YInO3/CaSnO3 on K0.5Ag0.5Ta0.75Sb0.25O3(001) was studied in an ML model of a dielectric-dependent hybrid+SOC (remark: this method failed a lab check), where its ΔEv (YInO3 relative to CaSnO3) equals 1.0 eV.
the Ni3Si/amorphous ZrO2 interface was studied in ML-r²SCAN (remark: a learned potential made the glass), where its work per unit area to separate the interface without relaxation equals 1.7 J/m².
Fm-3m Ir(110) on I-42d AgGaSe2(110) was studied in ML-r2SCAN+rVV10 (remark: this method failed a lab check), where its ideal work of separation equals 2.6 J/m².
Ag(100) (Fm-3m) deposited on Rb2PtCl6(111) (Fm-3m), fit 2 was studied in ML-r2SCAN+rVV10 with HSE06 band edges (remark: this method failed a lab check), where its electron barrier height equals 0.6 eV.